Estimated by a model fitted to DFT

Compound; Space group; System; Theory; Activation energy for migration [eV]
BAs; F-43m; Mo migration by the interstitial mechanism, zinc-blende, charge +4; ML-predicted r2SCAN; 2.69